Machine-learning estimates for real and hypothetical materials (not simulated directly).

When Si on Be's site in BeIn2Si5S12 (P1) is calculated with ML-r2SCAN+rVV10 with HSE06 band edges (remark: further charges may be stable), the transition level above valence band (0/-1) is 2.40 eV.
When F_O in SnO₂ (C222₁, #20) is calculated with ML-HSE06 (remark: further charges may be stable), the transition level above valence band (0/-1) is 3.24 eV.
We ran ML-HSE06 on Li on Zn's site in ZnSiAsP (I212121) (remark: further charges may be stable) and found that its transition level above valence band (0/-1) is 0.03 eV.
When Cl_S in CdMg₂S₃ (C2/m, #12) is calculated with ML-r2SCAN+rVV10 with HSE06 band edges (remark: further charges may be stable), the transition level above valence band (0/-1) is 2.86 eV.
When Mg_Cu in CuSr₂O₂Br (R3̄m, #166) is calculated with ML-HSE06 (remark: further charges may be stable), the transition level above valence band (0/-1) is 3.63 eV.
We ran ML-r2SCAN with HSE06 band edges on S_P in Zn₂GeP₄ (Pnma, #62) (remark: further charges may be stable) and found that its transition level above valence band (0/-1) is 1.19 eV.
We ran ML-r2SCAN with HSE06 band edges on Ti_Si in TiCd₃Si₂O₉ (P2₁/c, #14) (remark: further charges may be stable) and found that its transition level above valence band (0/-1) is 4.41 eV.
When V_P in ordered HgAs₁.₅P₀.₅ (P2₁2₁2₁, #19) is calculated with ML-r2SCAN+rVV10 with HSE06 band edges (remark: further charges may be stable), the transition level above valence band (0/-1) is 0.36 eV.
When Nb vacancy in CdBi2Nb2O9 (Cmc21) is calculated with ML-DD-RSH-CAM (remark: further charges may be stable), the transition level above valence band (0/-1) is 1.83 eV.
When Be_Al in Al₂Si₂O₇ (C2/c, #15) is calculated with ML-r2SCAN with HSE06 band edges (remark: further charges may be stable), the transition level above valence band (0/-1) is 2.23 eV.
When C on O's site in LaB2O4F (P32) is calculated with ML-HSE06 (remark: further charges may be stable), the transition level above valence band (0/-1) is 3.31 eV.
We ran ML-DD-RSH-CAM on Y_In in InKAs₄ (Pnma, #62) (remark: further charges may be stable) and found that its transition level above valence band (0/-1) is 1.28 eV.
We ran ML-r2SCAN with HSE06 band edges on Al_Ba in IrBa₃O₆ (Fm3̄m, #225) (remark: further charges may be stable) and found that its transition level above valence band (0/-1) is 1.86 eV.
We ran ML-r2SCAN with HSE06 band edges on Zn_Te in Ra₃ZnTe₄ (P4̄3m, #215) (remark: further charges may be stable) and found that its transition level above valence band (0/-1) is 1.98 eV.
We ran ML-DD-RSH-CAM on V_H in Al₆HPbBrO₁₀ (Pnma, #62) (remark: further charges may be stable) and found that its transition level above valence band (0/-1) is 2.21 eV.
We ran ML-r2SCAN with HSE06 band edges on F_O in Al₂MgO₄ (Fd3̄m, #227) (remark: further charges may be stable) and found that its transition level above valence band (0/-1) is 6.96 eV.
When V_P in Ca₂GeP₂ (Cmc2₁, #36) is calculated with ML-r2SCAN with HSE06 band edges (remark: further charges may be stable), the transition level above valence band (0/-1) is 0.72 eV.
When C_S in YCsSiS₄ (P2₁2₁2₁, #19) is calculated with ML-HSE06 (remark: further charges may be stable), the transition level above valence band (0/-1) is 2.13 eV.
We ran ML-HSE06 on Sn_Sb in PtYSb (F4̄3m, #216) (remark: further charges may be stable) and found that its transition level above valence band (0/-1) is 0.01 eV.
When Pd_O in MgLi₂SiO₄ (Pmn2₁, #31) is calculated with ML-HSE06 (remark: further charges may be stable), the transition level above valence band (0/-1) is 5.01 eV.
We ran ML-DD-RSH-CAM on Li on Ca's site in Ca2ThSi8O20 (I422) (remark: further charges may be stable) and found that its transition level above valence band (0/-1) is 3.17 eV.
When Sr on Zn's site in MgZnSe2 (Pmn21) is calculated with ML-r2SCAN+rVV10 with HSE06 band edges (remark: further charges may be stable), the transition level above valence band (0/-1) is 3.37 eV.
When O vacancy in Ca3(BO3)2 (Pnnm) is calculated with ML-DD-RSH-CAM (remark: further charges may be stable), the transition level above valence band (0/-1) is 7.66 eV.